{"compound": "amorphous Si84Sr16 oxynitride with 60% N", "method": "ML-r2SCAN+rVV10", "remark": "a learned potential made the glass", "Young modulus [GPa]": 139}
{"compound": "amorphous Ta67Y33 oxynitride with 58% N", "method": "ML-r2SCAN+rVV10", "remark": "a learned potential made the glass", "Young modulus [GPa]": 130}
{"compound": "melt-quenched amorphous Ti-Nb-Hf-O (cation ratio Ti:Nb:Hf = 68:27:5)", "method": "ML-r2SCAN+rVV10", "remark": "a learned potential made the glass", "Young modulus [GPa]": 109}
{"compound": "melt-quenched amorphous cobalt-silicon-phosphorus (58 at.% Co, 38 at.% Si and 4 at.% P)", "method": "ML-r²SCAN", "remark": "a learned potential made the glass; the modulus is about 15% above a fully relaxed glass's", "Young modulus [GPa]": 192}